## MnFe3(SeO4)4 (Cm, No. 8)
ML-HSE06 results
estimated band gap: 2.92 eV

## GeO (Pbcm)
ML-HSEsol results
estimated band gap: 3.02 eV

## AgScGa2Se4 (I-42m, No. 121)
ML-GW (G0W0 from HSE06) results
estimated band gap: 1.90 eV

## LaSnF (Cmcm, No. 63)
ML-HSE06 results
estimated band gap: 0.00 eV

## Sr7CoSc6Ir2O24 (Cm, No. 8)
ML-HSE06 results
estimated band gap: 0.86 eV

## Mg2CaSb6 (I4122, No. 98)
ML-HSE06 results
estimated band gap: 0.73 eV

## C13H14O2S2 (P-1, No. 2)
ML-HSE06 results
estimated band gap: 3.33 eV

## Sc2AsP (I-42d)
ML-HSE06 results
estimated band gap: 0.68 eV

## Hf3Ga3C5 (P21/c)
ML-HSE06 results
estimated band gap: 0.00 eV

## CdSe2O5 (P21/c)
ML-HSE06 results
estimated band gap: 5.01 eV

## Sr2ZnHfS5 (C2/m, No. 12)
ML-HSE06+D3 results
estimated band gap: 1.93 eV

## Sr2Ca4Mg3As3N3 (I-4m2, No. 119)
ML-HSE06 results
estimated band gap: 1.86 eV

## V2F7 (P2/m, No. 10)
ML-HSE06 results
estimated band gap: 2.93 eV

## NaInMo2O8 (I-4, No. 82)
ML-HSE06 results
estimated band gap: 4.14 eV

## IrAu2Sn2Sb2 (C2/m, No. 12)
ML-HSE06 results
estimated band gap: 0.00 eV

## ZnZr6N4 (Cmcm, No. 63)
ML-HSE06 results
estimated band gap: 0.00 eV

## Na2Ca2O3 (P21/c, No. 14)
ML-HSE06 results
estimated band gap: 4.09 eV

## Ba4AlMn2O9 (C2, No. 5)
ML-HSE06 results
estimated band gap: 3.10 eV

## SrCd3Br8 (R-3m, No. 166)
ML-HSE06 results
estimated band gap: 3.97 eV

## PbGe12Si11O48 (C2)
ML-HSE06 results
estimated band gap: 4.53 eV

## Nb4MoO13 (P1, No. 1)
ML-HSE06 results
estimated band gap: 3.21 eV

## Hg3O2Cl2 (Pbcn, No. 60)
ML-HSE06 results
estimated band gap: 1.85 eV

## C18H15IO (P21, No. 4)
ML-DD-r2SCANH with spin-orbit coupling results
estimated band gap: 4.83 eV

## RbAsCl6 (F-43m)
ML-G0W0 with spin-orbit coupling results
estimated band gap: 3.12 eV